Learned estimates of DFT results for possibly hypothetical materials (not simulated directly).

When an In0.9375Al0.0625As0.875Sb0.125/In0.1875Al0.75Ga0.0625As0.4375Sb0.5625 heterostructure, coherently strained to (001)-oriented GaSb is calculated with ML-HSE06+SOC (remark: this method failed a lab check), the conduction-band offset (In0.1875Al0.75Ga0.0625As0.4375Sb0.5625 minus In0.9375Al0.0625As0.875Sb0.125) is 1.13 eV.
We ran ML-HSE06+SOC on an In0.5Al0.5As0.3125P0.6875/AlAs1−xSbx (x = 0.5) heterostructure, coherently strained to (001)-oriented Al0.375Ga0.625As (remark: this method failed a lab check) and found that its conduction-band offset (AlAs0.5Sb0.5 minus In0.5Al0.5As0.3125P0.6875) is -0.14 eV.
We ran ML-HSE06+SOC on an In0.4375Ga0.5625As0.5625P0.4375/GaAs1−xSbx (x = 0.25) heterostructure, coherently strained to (001)-oriented GaAs (remark: this method failed a lab check) and found that its conduction-band offset (GaAs0.75Sb0.25 minus In0.4375Ga0.5625As0.5625P0.4375) is 0.13 eV.
We ran ML-HSE06+SOC on Zn0.0625Cd0.9375Se/Cd0.625Mg0.375Se on CdTe(001) (remark: this method failed a lab check) and found that its conduction-band offset (Cd0.625Mg0.375Se minus Zn0.0625Cd0.9375Se) is 0.39 eV.
We ran ML-HSE06+SOC on an InxGa1−xAs (x = 0.125)/In0.875Al0.125As0.25P0.75 heterostructure, coherently strained to (001)-oriented GaP (remark: this method failed a lab check) and found that its conduction-band offset (In0.875Al0.125As0.25P0.75 minus In0.125Ga0.875As) is -0.22 eV.
When an InxGa1−xAs (x = 0.125)/Si1−xGex (x = 0.96875) heterostructure, coherently strained to (001)-oriented Si0.5Ge0.5 is calculated with ML-HSE06+SOC (remark: this method failed a lab check), the conduction-band offset (Si0.03125Ge0.96875 minus In0.125Ga0.875As) is 0.17 eV.
We ran ML-HSE06+SOC on In0.6875Ga0.3125As/AlAs on InP(001) (remark: this method failed a lab check) and found that its conduction-band offset (AlAs minus In0.6875Ga0.3125As) is 0.72 eV.
When a CdxZn1−xTe (x = 0.125)/GaSb heterostructure, coherently strained to (001)-oriented GaAs0.375Sb0.625 is calculated with ML-HSE06+SOC (remark: this method failed a lab check), the conduction-band offset (GaSb minus Cd0.125Zn0.875Te) is -0.39 eV.